# ML estimates for known or invented materials (not simulated directly)

When SrLaAlAg2Ge2O9 (Cm) is calculated with ML-r2SCAN meta-GGA, the ion-clamped dielectric constant is 3.72.
When CsRe2Ag3O9 (P6_3) is calculated with ML-r2SCAN0, the ion-clamped dielectric constant is 3.24.
We ran ML-r2SCAN+U and HSE06 on CaMnB2O5 (P2_1/c) and found that its ion-clamped dielectric constant is 2.97.
We ran ML-r2SCAN+U and HSE06 on NaYCdWO6 (P2_1) and found that its ion-clamped dielectric constant is 4.03.